Values estimated by a neural network for real and hypothetical materials

Compound & Theory & Unrelaxed W_sep [J m⁻²] \\
\hline
Nb2CS2/1L SnSe2 contact & ML-r2SCAN+rVV10 & 0.3 \\
monolayer PdS2 on Sn(100) & ML-r2SCAN+rVV10 & 0.4 \\
monolayer PtTe2 on As(0001) & ML-r2SCAN+rVV10 & 0.3 \\
NiAl(110)/1L Sb2Te3 contact & ML-r2SCAN+rVV10 & 1.0 \\
RhTe2/1L α-In2Se3 (octahedral In down) contact & ML-r2SCAN+rVV10 & 0.3 \\
Bi(01-12)/1L GaTe contact & ML-r2SCAN+rVV10 & 0.3 \\
monolayer phosphorene on As(01-12) & ML-r2SCAN+rVV10 & 0.4 \\
NbN(100)/1L antimonene contact & ML-r2SCAN+rVV10 & 1.4 \\
ZrSiTe/1L GaS contact & ML-r2SCAN+rVV10 & 0.2 \\
monolayer h-BN on Co(0001) & ML-r2SCAN+rVV10 & 0.9 \\
Ta(110)/1L MoS2 contact & ML-r2SCAN+rVV10 & 2.4 \\
Sn(101)/1L PtS2 contact & ML-r2SCAN+rVV10 & 0.5 \\
CoSi2(111)/1L InSe contact & ML-r2SCAN+rVV10 & 0.3 \\
RuAl(110)/1L ZrS2 contact & ML-r2SCAN+rVV10 & 2.0 \\
Ga(010)/1L SnO contact & ML-r2SCAN+rVV10 & 1.0 \\
Mo(100)/1L ZrS3 contact & ML-r2SCAN+rVV10 & 5.8 \\